A fitted model's guesses for known or invented materials

formula & space group & system & functional & site-exchange energy for two neighboring atoms [eV] \\
\hline
AgAuGa & P$\bar{6}$2m & one gold and one gallium atom with their lattice sites swapped, charge: 0 & ML-r2SCAN & 0.25 \\